Approximate values from a learned model for known or invented materials.

[ML-r²SCAN] calcium iridium boride CaIr3B2 (P6/mmm): isochoric specific heat at 298 K = 0.19 J/(g K)